Surrogate-model predictions

TaO₂(110)/MoP(10-11) interface; ML-estimated r2SCAN+rVV10; interfacial work of separation: 1.8 J/m²
ZrS(001)/hexagonal GaN(10-10) interface; ML-estimated r2SCAN+rVV10 (remark: this method failed a lab check: work of separation); interfacial work of separation: 1.33 J/m²
Pd₃Sn(110)/hexagonal Si₃N₄(10-10) interface; ML-estimated r2SCAN+rVV10 (remark: this method failed a lab check: work of separation); interfacial work of separation: 2.61 J/m²
NbIr₃(110)/LiI(100) interface; ML-estimated r2SCAN+rVV10 (remark: this method failed a lab check: work of separation); interfacial work of separation: 1.28 J/m²